Machine-learning estimates, not calculations

compound & method & remark & interfacial work of separation [J/m²] \\
\hline
TiN(100) [Fm$\bar{3}$m] on top of LaCuO$_3$(11$\bar{2}$0) [R$\bar{3}$c] & surrogate r2SCAN+rVV10 & - & 3.6 \\
BiOCl(001) [P4/nmm] on top of RbLaO$_2$(0001) [R$\bar{3}$m] & surrogate r2SCAN+rVV10 & - & 0.3 \\
YbPd(110) [Pm$\bar{3}$m] on top of Bi(0001) [R$\bar{3}$m] & surrogate r2SCAN+rVV10 & - & 1.2 \\
TaS$_3$(10$\bar{1}$) [P2$_1$/m] on top of Ca$_2$Si(011) [Pnma] & surrogate r2SCAN+rVV10 & this method failed a lab check: work of separation & 1.3 \\